According to ML-HSE06, a substitutional nitrogen impurity at the oxygen site in BaLa₂O₄ (#62) (remark: further charges may be stable) has an acceptor level (0/-) above E_v of 2.11 eV.

According to ML-r2SCAN+D3, a-Ga₃Ge₃₁Si₁₃Te₁₁Se₄₂ (remark: a learned potential made the glass) has a formation energy E_f of -0.16 eV atom⁻¹.

According to ML-r2SCAN+rVV10 with HSE06 band edges, I4/mmm Rb2HgO2(001) on R-3c Al2O3(0001) has a VBO (Rb₂HgO₂ relative to Al₂O₃) of 0.21 eV.

According to ML-HSE06, Na₁₄EuPb₇Cl₃₀ (#162) has a predicted E_g of 2.68 eV.

According to ML-r2SCAN with HSE06 band edges, a hydrogen interstitial defect in WO₃ (#14) (remark: further charges may be stable) has a donor level (+/0) above E_v of 3.00 eV.

According to ML-r2SCAN with HSE06 band edges, Mo on W's site in BiCuW2O8 (P-1) (in the growth that favours it most) (remark: further charges may be stable) has an E_form (E_F at midgap) of -0.02 eV.

At the ML-r2SCAN with HSE06 band edges level, the Ni₂In–AlGaSb₂ (110) interface (remark: this method failed a lab check) shows an electron barrier height of 0.45 eV.

At the ML-r2SCAN+rVV10 level, ZnInGaS₄ (#11) shows an effective mass (holes) of 0.94 m_e.

At the ML-HSE06 level, C₁₀H₈AgN₃O₂ (#13) shows a predicted E_g of 3.17 eV.

At the ML-r2SCAN+rVV10 with HSE06 band edges level, ML SnO in contact with Sn (101) (remark: this method failed a lab check) shows an electron barrier height of 1.80 eV.

At the ML model of a learned potential level, a-Ga₂₅Ge₁₂Te₆₃ shows a mass density of 5.19 g/cm3.

At the ML-DD-RSH-CAM level, a substitutional scandium impurity at the indium site in ordered InAs₀.₈₇₅P₀.₁₂₅ (#216) (remark: further charges may be stable) shows an acceptor level (0/-) above E_v of 1.14 eV.

According to an ML model of a dielectric-dependent hybrid + spin-orbit coupling, the β-Al₀.₇₅In₀.₅Ga₀.₇₅O₃/β-In₀.₂₅Al₀.₇₅GaO₃ heterojunction, coherently strained to (010)-oriented β-Ga₂O₃ (remark: this method failed a lab check) has a VBO (β-Al₀.₇₅In₀.₅Ga₀.₇₅O₃ relative to β-Al₀.₇₅In₀.₂₅GaO₃) of 0.03 eV.

According to ML-HSE06, BaZnS2 (Pnma) has an optical permittivity ε_opt of 5.04.

According to ML-HSE06 + spin-orbit coupling, the GaP₀.₀₆₂₅As₀.₉₃₇₅/In₀.₃₁₂₅Al₀.₆₂₅Ga₀.₀₆₂₅As₀.₉₃₇₅P₀.₀₆₂₅ heterojunction, coherently strained to (001)-oriented GaAs (remark: this method failed a lab check) has a VBO (GaAs₀.₉₃₇₅P₀.₀₆₂₅ relative to In₀.₃₁₂₅Al₀.₆₂₅Ga₀.₀₆₂₅As₀.₉₃₇₅P₀.₀₆₂₅) of 0.22 eV.

At the ML-r2SCAN level, NaCuPS₄ (#140) shows an optical permittivity ε_opt of 5.63.

At the ML-r2SCAN with HSE06's shift level, amorphous Zr81Al19 oxynitride with 50% N (remark: a learned potential made the glass; this method failed a lab check) shows a predicted E_Tauc of 3.11 eV.

At the ML-DD-RSH-CAM level, N on O's site in BaNbSbO6 (P-31c) (remark: further charges may be stable) shows an acceptor level (0/-) above E_v of 3.48 eV.

At the ML-r2SCAN+rVV10 level, a-(Al₂O₃)₀.₄₆₇(PbO)₀.₃₃₃(La₂O₃)₀.₁₁₇(Ga₂O₃)₀.₀₈₃ (remark: a learned potential made the glass) shows a mass density of 5.13 g/cm3.

According to ML-r2SCAN with hybrid band edges, the interface between a-P₀.₇Si₀.₃ON₀.₄₃ and Si (remark: a learned potential made the glass; this method failed a lab check) has an electron tunneling barrier of 3.36 eV.

According to ML-r2SCAN, Co₆PGe (1 1 3) (#123) has a specific surface energy of 1.82 J/m².

At the ML model of the study of adsorption in HSE06 (starting from r2SCAN's structures) level, BaRhGe (1 1 2) (#129) shows a hydrogen adsorption energy calculated with the HSE06 hybrid functional of -0.58 eV.

At the ML-r2SCAN+rVV10 level, C₂H₆BaCl₈Ta₄ (#2) shows an effective mass (holes) of 7.3 m_e.

According to ML-r2SCAN+rVV10, a-In₂₁Ge₄₅Te₃₄ (remark: a learned potential made the glass) has an E-modulus of 41.5 GPa.